Surrogate-model predictions

Crystal	Symmetry	Case	Method	Remark	Result
gallium(III) nitride (GaN)	-	Ti_Ga–Sn_Ga complex	ML-predicted HSE06 hybrid DFT	shallow levels aren't counted	(2+/+) charge transition level above the VBM 2.39 eV
4H-silicon carbide	-	Ti_Si–La_Si complex	ML-predicted HSE06 hybrid DFT	shallow levels aren't counted	(0/-) charge transition level above the VBM 1.05 eV
magnesia (MgO)	-	Sn_Mg–Sc_Mg complex	ML-HSE06 hybrid DFT	-	association energy (isolated defects minus complex) for Sc_Mg^0 + Sn_Mg^0 -> (Sc_Mg–Sn_Mg)^0 0.58 eV
hexagonal lanthana	-	Fe_i–C_O complex	ML-estimated HSE06 hybrid DFT	-	association energy (isolated defects minus complex) for C_O^6+ + Fe_i^2+ -> (C_O–Fe_i)^8+ -1.21 eV
gallium(III) arsenide (GaAs)	-	vacancy-assisted diffusion of substitutional I on As sites, charge state +1	estimated r2SCAN meta-GGA	-	migration barrier 2.87 eV
gallium(III) phosphide (GaP)	-	Cr_i–P_Ga complex	ML-estimated HSE06 hybrid DFT	-	association energy (isolated defects minus complex) for P_Ga^0 + Cr_i^- -> (P_Ga–Cr_i)^- 1.71 eV
beta-Ga2O3	C2/m	Li on Ga's site next to Sc on Ga's site	estimated HSE06 hybrid DFT	-	association energy (isolated defects minus complex) for Fermi level at the conduction band minimum 0.12 eV
wurtzite AlN	P63mc	Ca on Al's site next to interstitial Be	ML-predicted HSE06 hybrid DFT	-	association energy (isolated defects minus complex) for Fermi level in the middle of the gap 1.87 eV
zinc-blende SiGe	-	V_Ge–Pt_Ge complex, ordered alloy	surrogate HSE06 hybrid DFT	shallow levels aren't counted	(0/-) charge transition level above the VBM 0.38 eV
zinc(II) oxide (ZnO)	-	V_O–Ag_Zn complex	estimated HSE06 hybrid DFT	-	association energy (isolated defects minus complex) for Ag_Zn^0 + V_O^2+ -> (Ag_Zn–V_O)^2+ 0.74 eV
zirconium dioxide (ZrO2)	P42/nmc, tetragonal	Pd_i migration, tetragonal, charge state 0	estimated r2SCAN meta-GGA	-	migration barrier 1.22 eV
C-type scandia	-	Y_Sc–Al_Sc complex	ML-HSE06 hybrid DFT	-	association energy (isolated defects minus complex) for Al_Sc^+ + Y_Sc^0 -> (Al_Sc–Y_Sc)^+ 0.27 eV